Estimates, from a fitted model

For each compound: ML-estimated Debye temperature [K]; ML-estimated highest optical mode frequency [cm⁻¹]; ML-estimated hardness [GPa]; ML-estimated thermal conductivity [W/(m K)]
Ga2Ca3: 270 213 2.30 11
Ga20 Pd4 Sb1: 280 239 3.60 25
Nd1 Ni1 O1 P1 (P4/nmm, No. 129): 310 482 5.7 5.3
Nb$_{8.16}$Fe$_{4.84}$: 400 315 10.5 13
Ga1 Nb1 Ta11 Ti1 W6: 300 291 7.7 18
Gd1 Ni1 O8 W2: 380 887 6.9 3.2
As2 Ca2 Co2 Cu1 O2: 300 482 5.5 3.6
Ag2 Co1 S2: 210 343 1.19 1.6
Ag1 As3: 230 269 2.59 1.2
P6/mmm SmV6Sn6: 390 314 5.2 3.4
LiHSe: 220 2381 1.10 3.6
B1 K2 Pd3: 200 666 2.90 17
CuSe$_{0.8}$S$_{0.2}$O$_4$: 340 1053 3.72 2.5
Ru$_{1.235}$Ir$_{0.065}$Al$_{0.6}$Si$_{0.1}$: 410 419 9.0 9
LaNi$_2$P$_{0.8}$Ge$_{1.2}$: 350 298 5.4 17
PrSr$_{0.2}$Ce$_{0.8}$NiO$_4$: 410 682 7.8 2.3
CaSi$_2$B$_{1.96}$In$_{0.04}$O$_8$: 710 1223 9.9 3.6
Sn2 Te6 Zn3: 180 196 1.57 1.5
Si$_{0.2}$Co$_{1.25}$Ge$_{0.8}$: 420 400 7.3 9
K2La6Se3S7: 240 292 2.49 1.3
NbBi: 230 212 2.45 4.8
Zr$_5$Ge$_{2.28}$Ir$_{0.72}$: 320 271 8.8 7.0
Nb4 Nd1 S8: 360 422 5.2 2.6
C1 Ce1 Si2 W2: 360 636 9.2 13
Fe0.26Pt0.74: 280 200 2.61 18
YbCd2N2: 320 434 6.4 6.4
As1 Cr1 Sb1 Sc1: 320 274 4.42 6.6
Cl2 O8 Se4 (R-3, No. 148): 210 869 1.45 1.5
Ba1 C1 Re2 Si1: 290 754 8.4 7.0
Nb3 Ru7: 380 254 6.4 23
Im-3 NdPd4Si12: 360 424 9.3 11
Al0.37V1.63Fe2: 510 363 7.9 16